# Approximate values from a learned model

According to ML-r2SCAN, the Ge–Pt exchange defect in PtSrGe in P2$_1$3 (charge: 0) has an energy to exchange two nearby atoms of 2.03 eV.

According to ML-r2SCAN, ordered V$_3$Ge$_6$Sb$_3$As$_{2.5}$P$_{1.5}$ in R3 has a predicted band gap of 0.28 eV.